Machine-learning estimates, not calculations

hexagonal MoP(0001) grown on monoclinic BaBiO3(111) / ML-predicted r2SCAN+rVV10 (remark: this method failed a lab check: work of separation) / work of separation 3.61 J/m²